Provenance: each value below was estimated by a machine-learned model emulating the named method, and none was calculated or measured. Some random noise has been added.

If estimated HSE06 is used for Si (Fd-3m) containing the S_i defect attached to a vacancy with two Se on neighbouring lattice sites (remark: all defects neutral), the resulting incremental interstitial binding energy is 4.13 eV.
Q: What is the estimated HSE06 cumulative binding energy for a vacant site bordered by three Be and one As in substitutional positions in Ge (remark: all defects neutral)? A: 3.3 eV.
The estimated HSE06 number for the incremental binding energy (separate cluster and interstitial minus the combined complex, all neutral) of an interstitial Na atom trapped by a vacancy whose nearest neighbours include two As in Si (Fd-3m) is 1.89 eV.
With estimated HSE06, the pair binding energy for a pair of adjacent defects in Ge comprising an interstitial O atom and an interstitial F atom (remark: all defects neutral) is about 0.92 eV.
Next is SiGe, ordered as zinc blende (the real alloy is random) with Cd on the Si sublattice sitting right next to the Al_i defect, where estimated HSE06 puts the pair dissociation energy (energy needed to split the neutral pair into isolated neutral defects) at about 2.3 eV.
In estimated HSE06, the incremental interstitial binding energy associated with a single S interstitial added to a vacancy whose nearest neighbours include three Be in silicon (remark: all defects neutral) is 6.4 eV.
Our estimated HSE06 estimate of the neutral-pair binding energy for a single Te atom replacing Ge and substitutional H on the Ge site side by side in Ge is 2.3 eV.
The pairwise binding energy that estimated HSE06 assigns to the nearest-neighbour configuration of Fe at a site normally held by Ge and substitutional Be on the Si site in SiGe (remark: all defects neutral) is 0.5 eV.
The table lists the estimated HSE06 neutral-state binding energy for one Hf atom in an interstitial position and one B atom in place of a host Ge atom on neighbouring sites in germanium as about 1.2 eV.
Estimated HSE06 predicts the pair binding energy (neutral charge states, negative if unbound) for a defect pair in germanium with the Sr_Ge substitutional defect next to a single Fe interstitial to be 2.0 eV.
Estimated HSE06 | one Sn atom in place of a host Ge atom directly beside the C_i defect in SiGe (F-43m) (remark: all defects neutral) | pairwise binding energy | about 0.43 eV
Applied to a complex of one vacancy and three Sn on adjoining lattice sites in silicon with the Fe interstitial attached, estimated HSE06 gives the capture energy (drop in energy on adding one neutral interstitial to the neutral cluster) as 2.0 eV.
Note on Mg at a site normally held by Ge next to an interstitial Ru atom in germanium: neutral complex binding energy with estimated HSE06 is 1.99 eV.
For the Li interstitial trapped by a dopant-vacancy complex of composition In4V in Ge (Fd-3m), estimated HSE06 gives the sequential binding energy (energy with which the preformed neutral cluster holds one further neutral interstitial) as about 1.18 eV.
Note on SiGe (F-43m) with As on the Ge sublattice sitting right next to substitutional Co on the Si site: binding energy (drop in energy from two distant neutral defects to one neutral pair) with estimated HSE06 is 2.44 eV.
If estimated HSE06 is used for a complex of one C atom in place of a host Si atom and the Ru interstitial at nearest-neighbour separation in SiGe, ordered as zinc blende (the real alloy is random), the resulting defect binding energy (pair and separate parts all uncharged, positive means bound) is -0.09 eV.
Within estimated HSE06, the pair binding energy (energy of the isolated neutral defects minus that of the neutral pair) for Ge (Fd-3m) with Ru substituting for Ge sitting right next to Y on the Ge sublattice comes to about 1.3 eV.
The estimated HSE06 functional places the defect-pair binding energy for W at a site normally held by Si with interstitial Co as its nearest neighbour in Si (Fd-3m) (remark: all defects neutral) at 1.2 eV.
